Estimated by a model fitted to DFT

We ran ML-predicted r2SCAN+rVV10 on a film of rhombohedral LaAlO3(11-20) on AlGaN2(100) [wurtzite (11-20)] and found that its work per unit area to separate the interface into two free surfaces is 2.24 J m-2.

We ran ML-predicted r2SCAN+rVV10 on a film of K2Se(111) on AgScO2(01-12) and found that its work per unit area to separate the interface into two free surfaces is 0.4 J m-2.

We ran ML-predicted r2SCAN+rVV10 on a film of Y3Ge4(001) on GaGeTe(0001) (remark: this method failed a lab check: work of separation) and found that its work per unit area to separate the interface into two free surfaces is 0.62 J m-2.

We ran ML-predicted r2SCAN+rVV10 on a film of Si(111) on CdCl2(0001) and found that its work per unit area to separate the interface into two free surfaces is 0.26 J m-2.

When a film of Rh(100) on Si3Ge(110) [diamond structure (100)] is calculated with ML-predicted r2SCAN+rVV10 (remark: this method failed a lab check: work of separation), the work per unit area to separate the interface into two free surfaces is 5.04 J m-2.

We ran ML-predicted r2SCAN+rVV10 on I4/mmm Pr2O2Te(101) on I4/mmm Ba2ZnN2(101) and found that its work per unit area to separate the interface into two free surfaces is 1.81 J m-2.

When Im-3m Ta(110) on Ccce AuSn4(001) is calculated with ML-predicted r2SCAN+rVV10, the work per unit area to separate the interface into two free surfaces is 2.94 J m-2.

We ran ML-predicted r2SCAN+rVV10 on a film of Ru(10-10) on Mo(100) and found that its work per unit area to separate the interface into two free surfaces is 5.64 J m-2.

When a film of TaSb2(10-1) on Ba3P4(010) is calculated with ML-predicted r2SCAN+rVV10 (remark: this method failed a lab check: work of separation), the work per unit area to separate the interface into two free surfaces is 0.88 J m-2.

We ran ML-predicted r2SCAN+rVV10 on a film of fcc Co(110) on CuSbS2(001) (remark: this method failed a lab check: work of separation) and found that its work per unit area to separate the interface into two free surfaces is 2.3 J m-2.

When P63/mmc Ti2InN(10-10) on P63/mmc Nb2AlC(10-10) is calculated with ML-predicted r2SCAN+rVV10, the work per unit area to separate the interface into two free surfaces is 4.22 J m-2.

When a film of Fe3C(010) on Na2Se(110) is calculated with ML-predicted r2SCAN+rVV10 (remark: this method failed a lab check: work of separation), the work per unit area to separate the interface into two free surfaces is 1.24 J m-2.

We ran ML-predicted r2SCAN+rVV10 on a film of Fe4N(110) on LaCuO3(01-12) and found that its work per unit area to separate the interface into two free surfaces is 5.17 J m-2.

We ran ML-predicted r2SCAN+rVV10 on a film of Ti2O(0001) on TiW(110) [bcc (110)] and found that its work per unit area to separate the interface into two free surfaces is 4.69 J m-2.

We ran ML-predicted r2SCAN+rVV10 on a film of Sr4P2O(001) on RbBr(100) and found that its work per unit area to separate the interface into two free surfaces is 0.65 J m-2.

We ran ML-predicted r2SCAN+rVV10 on a film of CaF2(110) on LiZnN(110) and found that its work per unit area to separate the interface into two free surfaces is 0.99 J m-2.